# Output of a DFT surrogate for possibly hypothetical materials

Within ML-r²SCAN, protactinium(V) oxide (C2/c) is found to have an average linear thermal expansivity at T = 300 K of 5 ×10⁻⁶ K⁻¹.
A Mg substitutional on In (Mg_In) in ordered In0.875Ga0.125P (F-43m) was studied in ML-r2SCAN+rVV10 with HSE06 band edges (remark: further charges may be stable), where its acceptor ionization energy (0/-) equals 0.0 eV.
Within ML-r2SCAN+rVV10 with HSE06 band edges, P63/mmc MoS2(0001) on F-43m YNiBi(100) is found to have a hole barrier from MoS2 into YNiBi of -1.1 eV.
Within ML-r²SCAN, Y2Pd2Hg (Cmmm) is found to have a predicted band gap of 0.0 eV.
Ta3Cu on amorphous Al2O3 was studied in ML-r²SCAN (remark: a learned potential made the glass; this method failed a lab check), where its metal gate effective work function equals 3.9 eV.
Within ML-r2SCAN+D3, amorphous Sb33Ge15Ga8Se44 (remark: a learned potential made the glass) is found to have a formation energy of -0.2 eV per atom.
Sr2MgGe3(10-10) (P-62m) was studied in ML-r2SCAN+rVV10, where its surface formation energy equals 0.9 J/m².
Within ML-HSE06, NiTa2O6·4H2O(100) (C2/c) (from the bulk band edges) is found to have an E_vac − E_VBM of 7.0 eV.
Within ML-r2SCANh, RhSbSe3 (Pnma) is found to have an εs of 36.
MgGeSe3 (P21/m) was studied in ML-r2SCAN and r2SCAN+rVV10, where its high-frequency dielectric constant equals 6.7.
Be2GeON2 (I-4m2) was studied in ML-r²SCAN, where its high-frequency dielectric constant equals 4.2.
Within ML-r2SCAN+rVV10, amorphous Si60Ti40 oxide (remark: a learned potential made the glass) is found to have a Young's modulus E of 67 GPa.
Within ML-r²SCAN, Tm4Rh7As6 (Im-3m) (remark: 4f levels left out) is found to have a predicted band gap of 0.0 eV.
Within ML-HSE06, an O vacancy defect (v_O) in ScTeAsSe2O10 (Cc) (remark: further charges may be stable) is found to have an acceptor ionization energy (0/-) of 3.4 eV.
Within ML-r2SCAN+rVV10 with HSE06 band edges, a Li substitutional on Hg (Li_Hg) in ordered Hg0.25Zn0.75Te (Pmn21) (remark: further charges may be stable) is found to have an acceptor ionization energy (0/-) of 0.0 eV.
a ZrSiSe contact to single-layer PdS2 was studied in ML-r2SCAN+rVV10, where its work per unit area to rigidly separate the interface equals 0.3 J/m².
Rh8(SCP)7(TeCP)F8 (Cm) was studied in ML-HSE06+D3, where its E_form equals -0.7 eV per atom.
Within ML-r²SCAN, WFe4Zn(110) (F-43m) is found to have a work function φ of 4.4 eV.
Within ML-r²SCAN, K2AlHF4(110) (P4/mmm) is found to have an E_vac − E_VBM of 5.7 eV.
a-Ge–B–O–N (31.1 at.% Ge, 7.3 at.% B, 38.8 at.% O and 22.8 at.% N) was studied in ML-r2SCAN+rVV10 (remark: a learned potential made the glass), where its Young's modulus E equals 81 GPa.
Within ML-RPBE, Bi2S2Se(0001) (R-3m) is found to have an E_ads(C) from RPBE of 4.7 eV.
Within ML-r²SCAN, LaBi(NO3)2 (C2/c) is found to have an εs of 17.
Within ML-r2SCAN+rVV10, the MgAl2Se4(0001)/Al(100) interface (remark: this method failed a lab check) is found to have an ideal work of separation (W_sep) of 0.3 J/m².
CaZrO3(010)/CaSnF6(11-20), lattice match 2 was studied in ML-r2SCAN+rVV10 with HSE06 band edges, where its hole barrier from CaZrO3 into CaSnF6 equals 3.6 eV.
CsScW2O8 (P-3m1) was studied in ML-r2SCAN+rVV10, where its CBM effective mass equals 1.4 m0.
TlSeF5 (Pnma) was studied in ML-HSE06, where its high-frequency dielectric constant equals 2.5.
CsNaSe (P4/nmm) was studied in ML-r2SCAN+rVV10 (remark: without LO-TO splitting), where its highest-frequency Γ mode without LO–TO splitting equals 190 cm-1.
La10ZnPt4Au3 (Cmce) was studied in ML-r²SCAN, where its ħω_p equals 2.0 eV.
GaNbSi22O48 (C2) was studied in ML-r2SCAN+rVV10, where its effective mass (holes) equals 14 m0.
a Pb(111) contact to single-layer MoSSe (S side down) was studied in ML-r2SCAN+rVV10 with HSE06 band edges (remark: this method failed a lab check), where its Schottky barrier height for electrons equals 0.2 eV.
amorphous Te20Ga13S53Se14 was studied in ML-r2SCAN+D3 (remark: a learned potential made the glass), where its formation energy equals -0.2 eV per atom.
Within ML-r2SCAN+rVV10, amorphous As41Ge29Se30 (remark: a learned potential made the glass) is found to have a formation energy of 0.0 eV per atom.